About these data: all values are estimated by a machine-learned model of the named method and are neither calculated nor measured. Some random noise has been added.

The ML-predicted HSE06 result for the binding energy (positive if they attract) (between neutral defects) of cobalt on a lattice site paired with boron on a lattice site in C (Fd-3m) is 1.95 eV.
The short answer is that the ML-predicted HSE06 complex binding energy for neutral defects (energy cost of separating the pair) for the F–Li complex (F(O)–Li(Cu)) in cuprite cuprous oxide is about 1.2 eV.
In the ML-predicted HSE06 description of a Co(i)-Hf(C) pair in carbon (Fd-3m), the binding energy Eb for neutral pair from neutral constituents (energy released on pairing) is 2.40 eV.
For interstitial Au paired with a Be atom occupying a Zn lattice site (Au_i–Be_Zn) in zinc blende ZnS, the binding energy Eb for neutral pair from neutral constituents (energy cost of separating the pair) expected from ML-predicted HSE06 is 1.0 eV.
